Machine-learning estimates, not calculations

cubic CaF2(110) deposited on orthorhombic GdGaO3(001) was studied in surrogate r2SCAN+rVV10, where its work of separation W_sep equals 1.55 J m-2.

tetragonal Nb5Se4(110) deposited on rhombohedral CdCN2(01-12) was studied in surrogate r2SCAN+rVV10 (remark: this method failed a lab check: work of separation), where its work of separation W_sep equals 0.92 J m-2.

tetragonal Cu2ZnGeS4(001) deposited on orthorhombic InPO4(011) was studied in surrogate r2SCAN+rVV10, where its work of separation W_sep equals 0.56 J m-2.

Fm-3m RbF(100) on F-43m CdSe(100) was studied in surrogate r2SCAN+rVV10, where its work of separation W_sep equals 0.38 J m-2.

P42/mnm IrO2(110) on Fm-3m SrSe(100) was studied in surrogate r2SCAN+rVV10 (remark: this method failed a lab check: work of separation), where its work of separation W_sep equals 1.12 J m-2.

the interface between La(001) and ZrSiO4(101) was studied in surrogate r2SCAN+rVV10 (remark: this method failed a lab check: a work of adhesion's change between two substrates), where its work of separation W_sep equals 1.88 J m-2.

Within surrogate r2SCAN+rVV10, the interface between Sb(0001) and ReB2(10−10) (remark: this method has passed no lab check, and failed one on pairs that react) is found to have a work of separation W_sep of 1.71 J m-2.

cubic ZrRu(110) deposited on orthorhombic PtGe(011) was studied in surrogate r2SCAN+rVV10, where its work of separation W_sep equals 3.17 J m-2.

W(110) [Pm-3n] deposited on cubic ScNi2(100) was studied in surrogate r2SCAN+rVV10, where its work of separation W_sep equals 4.72 J m-2.

the interface between Ce(001) and CaF2(110) was studied in surrogate r2SCAN+rVV10 (remark: this method failed a lab check: a work of adhesion's change between two substrates), where its work of separation W_sep equals 0.81 J m-2.

cubic LuMg(100) deposited on rhombohedral RbLuSe2(10-14) was studied in surrogate r2SCAN+rVV10 (remark: this method failed a lab check: work of separation), where its work of separation W_sep equals 0.89 J m-2.

Within surrogate r2SCAN+rVV10, Fd-3m LiZn(100) on I41/amd TbPO4(110) (remark: this method failed a lab check: work of separation) is found to have a work of separation W_sep of 0.98 J m-2.